Estimates, from a fitted model

Columns: ML-estimated static dielectric constant; ML-estimated melting point [kelvins]
Sr3CaNb2O9 is 32.8 2300
orthorhombic Nb1 O7 Pr3 (Pnma) is 28.4 2300
B2 Ca1 H12 S10 is 5.9 530
LaVReO6 is 22.8 1700
Ca6 H5 Li1 N4 is 12.8 1300
O8 Pb3 Sb2 is 36.2 1400
Sb2Ni4O9 is 9.8 2000
Cr0.1In0.9TlS2 is 35.5 1000
trigonal Sr5Ta2.98Nb1.02O15 (P-3m1) is 34.3 2000
CsTaO3 (cesium tantalate) is 127 1700
KTa0.64Nb0.36O3 is 513 2000
Nb1 O6 Sm1 Sr2 is 30.4 2600
AlCd4B3O10 is 10.0 1500
Ba1.92Tb0.032Gd0.008Ce0.04MgGe2O7 is 8.8 1800
Er1 Nb1 O6 Ti1 is 25.5 2000
GdHfTaO6 (Pnma) is 27.4 2400
Ag1 Hf2 O12 V3 is 14.4 1500
Ru0.88Zn0.12O2 is 20.2 1500
N6 O1 Pb6 Re2 is 38.3 1100
Be0.9Zn0.1O is 7.9 1900
Dy1 Li1 O7 V2 is 11.1 1300
PbGe0.7Si0.3TeO6 is 21.8 1300
B3 Mg4 Nd1 O10 is 9.5 1600
Be1 Ga1 H1 O5 Si1 is 7.0 1500